{"formula": "NiLa electrode on Al2O3", "xc": "ML-r2SCAN", "remark": "a learned potential made the glass", "ideal work of separation with unrelaxed surfaces [J m⁻²]": 2.5}
{"formula": "glassy Ta0.56Si0.31Mg0.13O2.15", "xc": "ML-r2SCAN", "remark": "a learned potential made the glass", "estimated band gap including tail states [eV]": 3.8}
{"formula": "glassy Ge0.08Si0.26Se0.66", "xc": "ML-r2SCAN+rVV10", "remark": "a learned potential made the glass", "formation energy per atom (E_form) [eV per atom]": -0.3}
{"formula": "RhGe2", "sg": "Cmce, orthorhombic", "xc": "ML-r2SCAN", "remark": "without LO-TO splitting", "highest optical phonon frequency at Γ [cm⁻¹]": 247}